ML estimates for possibly hypothetical materials

We ran ML-r2SCAN+rVV10 with HSE06 band edges on Nb2C(201)/ZrCoBi(110) (remark: this method failed a lab check) and found that its electron barrier height is 0.52 eV. We ran ML-r2SCAN+rVV10 with HSE06 band edges on TaB2(10-12)/HfO2(010) [Pbca] (remark: this method failed a lab check) and found that its electron barrier height is 1.57 eV. We ran ML-r2SCAN+rVV10 with HSE06 band edges on Pt2Si(100)/TbPO4(110) (remark: this method failed a lab check; 4f levels left out) and found that its electron barrier height is 3.68 eV. We ran ML-r2SCAN+rVV10 with HSE06 band edges on Ni3Sn4(100)/CuInO2(01-12) (remark: this method failed a lab check) and found that its electron barrier height is 0.34 eV. We ran ML-r2SCAN+rVV10 with HSE06 band edges on TiN(100)/ferroelectric orthorhombic ZrO2(100) (remark: this method failed a lab check) and found that its electron barrier height is 1.14 eV. When TaNi2(112)/YCrO3(110) is calculated with ML-r2SCAN+rVV10 with HSE06 band edges (remark: this method failed a lab check), the electron barrier height is 1.81 eV. When Sb(0001)/CaMg2N2(0001) is calculated with ML-r2SCAN+rVV10 with HSE06 band edges (remark: this method failed a lab check), the electron barrier height is 2.84 eV. When MoSi2(001)/Rb2Te(111) is calculated with ML-r2SCAN+rVV10 with HSE06 band edges (remark: this method failed a lab check), the electron barrier height is 1.60 eV. We ran ML-r2SCAN+rVV10 with HSE06 band edges on Cu(111)/BaCl2(001) (remark: this method failed a lab check) and found that its electron barrier height is 2.59 eV. We ran ML-r2SCAN+rVV10 with HSE06 band edges on Nb5Se4(100)/GaSb(110) (remark: this method failed a lab check) and found that its electron barrier height is 0.53 eV. When β-W(110)/Ge2As2Te5(0001) is calculated with ML-r2SCAN+rVV10 with HSE06 band edges (remark: this method failed a lab check), the electron barrier height is 0.14 eV. We ran ML-r2SCAN+rVV10 with HSE06 band edges on Cr2AlC(0001)/AlWO4(20-1) (remark: this method failed a lab check) and found that its electron barrier height is 0.42 eV. When Nb(100)/LaYO3(100) is calculated with ML-r2SCAN+rVV10 with HSE06 band edges (remark: this method failed a lab check), the electron barrier height is 1.88 eV. When Co2B(110)/MgCN2(01-12) is calculated with ML-r2SCAN+rVV10 with HSE06 band edges (remark: this method failed a lab check), the electron barrier height is 2.35 eV. When Fm-3m Pt(111) on I-4 ZnAl2Se4(001), fit 2 is calculated with ML-r2SCAN+rVV10 with HSE06 band edges (remark: this method failed a lab check), the electron barrier height is 1.86 eV. When TiH2(101)/AgAsF6(110) [Ia-3] is calculated with ML-r2SCAN+rVV10 with HSE06 band edges (remark: this method failed a lab check), the electron barrier height is 1.05 eV. When TiRu(110)/Si(111) is calculated with ML-r2SCAN+rVV10 with HSE06 band edges (remark: this method failed a lab check), the electron barrier height is 0.49 eV. When DyH2(111)/HfGeTe4(010) is calculated with ML-r2SCAN+rVV10 with HSE06 band edges (remark: this method failed a lab check; 4f levels left out), the electron barrier height is 0.25 eV. We ran ML-r2SCAN+rVV10 with HSE06 band edges on Pt(100)/OsAl2(001) (remark: this method failed a lab check) and found that its electron barrier height is 0.73 eV. We ran ML-r2SCAN+rVV10 with HSE06 band edges on Fm-3m LaSe(100) on I41/amd TiO2(112) (remark: this method failed a lab check) and found that its electron barrier height is 0.17 eV. We ran ML-r2SCAN+rVV10 with HSE06 band edges on NdZn(100)/AgCu2PS4(010) (remark: this method failed a lab check; 4f levels left out) and found that its electron barrier height is 1.43 eV. We ran ML-r2SCAN+rVV10 with HSE06 band edges on Au(111)/Ge2As2Te5(0001) (remark: this method failed a lab check) and found that its electron barrier height is 0.09 eV. We ran ML-r2SCAN+rVV10 with HSE06 band edges on DyH2(111)/GaP(110) (remark: this method failed a lab check; 4f levels left out) and found that its electron barrier height is 1.11 eV. When Ti2GaN(10-10)/Si(111) is calculated with ML-r2SCAN+rVV10 with HSE06 band edges (remark: this method failed a lab check), the electron barrier height is 0.53 eV. When Ni3P(110)/monoclinic HfO2(11-1) is calculated with ML-r2SCAN+rVV10 with HSE06 band edges (remark: this method failed a lab check), the electron barrier height is 2.11 eV. We ran ML-r2SCAN+rVV10 with HSE06 band edges on Y2BiO2(101)/MgGeAs2(001) (remark: this method failed a lab check) and found that its electron barrier height is 1.08 eV. When bcc W(111)/InP(110) is calculated with ML-r2SCAN+rVV10 with HSE06 band edges (remark: this method failed a lab check), the electron barrier height is 0.36 eV. We ran ML-r2SCAN+rVV10 with HSE06 band edges on CaAg(010)/Ba2CaWO6(101) (remark: this method failed a lab check) and found that its electron barrier height is 0.15 eV. When Yb3Si5(10-10)/Li2ZrF6(10-11) is calculated with ML-r2SCAN+rVV10 with HSE06 band edges (remark: this method failed a lab check), the electron barrier height is 1.09 eV. When ZrGe(001)/CdF2(111), coincidence cell 3 is calculated with ML-r2SCAN+rVV10 with HSE06 band edges (remark: this method failed a lab check), the electron barrier height is 0.14 eV. When Rh(110)/Na2O(110) is calculated with ML-r2SCAN+rVV10 with HSE06 band edges (remark: this method failed a lab check), the electron barrier height is 0.73 eV. We ran ML-r2SCAN+rVV10 with HSE06 band edges on FeCo(110)/ScAlO3(100) (remark: this method failed a lab check) and found that its electron barrier height is 2.41 eV.